Estimated by a model fitted to DFT

GeSe (001) on a CdTe (110) substrate by surrogate r2SCAN+rVV10 → work of interfacial separation 0.24 J/m²
Sn (101) on an YI3 (0001) substrate by surrogate r2SCAN+rVV10 (remark: this method failed a lab check: work of separation) → work of interfacial separation 0.22 J/m²
NbSi2 (10-11) on a PdTe (10-11) substrate by surrogate r2SCAN+rVV10 → work of interfacial separation 2.27 J/m²
Rh (110) on a TiRu (111) substrate by surrogate r2SCAN+rVV10 → work of interfacial separation 5.79 J/m²
NiSb (0001) on a MgTiO3 (0001) substrate by surrogate r2SCAN+rVV10 (remark: this method failed a lab check: work of separation) → work of interfacial separation 1.3 J/m²
AuSn4 (010) on a TiRe (100) substrate by surrogate r2SCAN+rVV10 → work of interfacial separation 2.95 J/m²
BiOF (001) on a Gd3NbO7 (010) substrate by surrogate r2SCAN+rVV10 → work of interfacial separation 1.18 J/m²
Pm-3m Ca3SnO(100) on I4/mmm Ca4Bi2O(001) by surrogate r2SCAN+rVV10 → work of interfacial separation 0.85 J/m²
W2C (101) on a ZrH2 (101) substrate by surrogate r2SCAN+rVV10 → work of interfacial separation 3.19 J/m²
Cmcm ZrSi(001) on Pca21 HfO2(110) by surrogate r2SCAN+rVV10 (remark: this method failed a lab check: work of separation) → work of interfacial separation 2.19 J/m²
SrPd2 (111) on an Ag (100) substrate by surrogate r2SCAN+rVV10 → work of interfacial separation 1.78 J/m²
HfRu (110) on a ZnAl2O4 (110) substrate by surrogate r2SCAN+rVV10 (remark: this method failed a lab check: work of separation) → work of interfacial separation 2.34 J/m²
Pd(001) on TiSi2(111) (C54 structure) by surrogate r2SCAN+rVV10 (remark: this method has passed no lab check, and failed one on pairs that react) → work of separation (WoS) 4.32 J/m²
hexagonal Co (0001) on a SrAgP (0001) substrate by surrogate r2SCAN+rVV10 (remark: this method failed a lab check: work of separation) → work of interfacial separation 2.26 J/m²
Pnnm CrB4(101) on R-3c LaCuO3(01-12) by surrogate r2SCAN+rVV10 → work of interfacial separation 4.78 J/m²
Co2MnGa (110) on an AgInS2 (110) substrate by surrogate r2SCAN+rVV10 (remark: this method failed a lab check: work of separation) → work of interfacial separation 1.89 J/m²
NbSi2 (10-11) on a Zn3Mo2O9 (001) substrate by surrogate r2SCAN+rVV10 (remark: this method failed a lab check: work of separation) → work of interfacial separation 1.09 J/m²
ZnF2 (100) on a P (010) substrate by surrogate r2SCAN+rVV10 → work of interfacial separation 0.32 J/m²
P63/mmc Cr2AlC(10-10) on P21/c As2S3(010) by surrogate r2SCAN+rVV10 (remark: this method failed a lab check: work of separation) → work of interfacial separation 1.07 J/m²
Co2Si (001) on a Te (10-10) substrate by surrogate r2SCAN+rVV10 (remark: this method failed a lab check: work of separation) → work of interfacial separation 2.27 J/m²
WN (0001) on a Ru4Si3 (010) substrate by surrogate r2SCAN+rVV10 → work of interfacial separation 5.38 J/m²
SiGe (110) on a CaZrO3 (001) substrate by surrogate r2SCAN+rVV10 → work of interfacial separation 1.79 J/m²
Ti2AlN (0001) on a NbAs2 (001) substrate by surrogate r2SCAN+rVV10 → work of interfacial separation 4.25 J/m²
Li2PdO2 (011) on a Bi4O7 (010) substrate by surrogate r2SCAN+rVV10 → work of interfacial separation 1.01 J/m²